## Y0.5Bi0.5ScO3/NaSbO3 heterojunction, pseudomorphic on PbSnO3(001)
an ML model of a dielectric-dependent hybrid with spin–orbit coupling results
remark: this method failed a lab check
conduction band offset (NaSbO3 relative to Y0.5Bi0.5ScO3): -2.7 eV

## RuAl(100) [Pm-3m]/MgSe(100) [Fm-3m] stack
ML-r2SCAN+rVV10 with HSE06 band edges results
remark: this method failed a lab check
electron Schottky barrier: 0.4 eV